Within ML-r²SCAN+rVV10, non-crystalline Al–Ti–Si–O (27.7 at.% Al, 5.3 at.% Ti, 4.9 at.% Si and 62 at.% O) (remark: a learned potential made the glass) is found to have a density of 3.2 g/cm³.